Estimates, from a fitted model

For each compound: ML-estimated heat of formation [eV/at.]; ML-estimated melting point [K]; ML-estimated thermal expansion coefficient α [10⁻⁶/K]; ML-estimated shear modulus [GPa]
Rb4SiO4 -2.29 1095 23.7 13.2
Ni7F -0.31 1615 13.3 77
VO4 -1.52 459 23.4 13.3
Ba4Zr5Tl6F34 -3.53 927 20.3 16.7
CuAs0.9P0.1O5.5H4 -1.17 741 13.1 22.7
ErSi2 -0.56 1668 13.2 41.6
MoGa6Se11 -0.71 1197 9.9 20.3
TmNbRuIrO8 -2.19 1693 5.5 70
YRu2 -0.26 2009 9.0 43.0
CeO -3.16 2909 11.7 73
SeO4 -0.20 238 36.1 7.4
Sc6SeO12 -3.30 2060 9.4 81
AlCr3As4 -0.36 1442 10.6 55
SmO2 -3.27 2402 11.2 67
GaOCl -1.89 1004 15.5 21.2
MgPt2 [P63/mmc, no. 194] -0.60 1805 10.8 62